Estimated by a model fitted to DFT

* α-quartz SiO2, Ca at a site normally held by Si directly beside the P_O substitutional defect: estimated HSE06 (remark: shallow levels aren't counted) transition level above valence band (-2/-3) 6.22 eV
* silicon, Zn substituting for Si paired with an extra, interstitial Mn atom: ML-estimated HSE06 binding energy of the 0 complex 2.01 eV
* cubic Y2O3, F on O's site next to P on Y's site: ML-HSE06 (remark: shallow levels aren't counted) transition level for +3/+1 relative to the VBM 3.48 eV
* monoclinic HfO2, one Hf atom in an interstitial position next to Ti substituting for Hf: ML-HSE06 (remark: shallow levels aren't counted) transition level above valence band (0/-1) 5.06 eV
* In2O3 (Ia-3), C migration by the interstitial mechanism, bixbyite, charge +4: ML-r2SCAN migration enthalpy 1.77 eV
* wurtzite AlN (P63mc), Li_i interstitial beside a N vacancy: estimated HSE06 binding energy for v_N(-2) + Li_i(+1) → v_N–Li_i(-1) 2.83 eV
* α-Al2O3, Fe at an interstitial site with one La atom in place of a host Al atom as its nearest neighbour: ML-estimated HSE06 complex binding energy, La_Al(0) + Fe_i(0) + 2 e⁻ → La_Al–Fe_i(-2) 0.51 eV
* InGaZnO4 (P2/m), complex of Ba at a site normally held by In and interstitial F at nearest-neighbour separation, an ordered alloy: ML-estimated HSE06 defect-pair binding energy for Ba_In(-1) + F_i(-1) → Ba_In–F_i(-2) 0.32 eV